Machine-learning estimates, not calculations

ML-estimated r²SCAN+rVV10 predicts that P-3m1 Ag2F(01-11) on I-42d CuInTe2(110) (remark: this method failed a lab check: work of separation) has a separation work of 0.94 J m-2.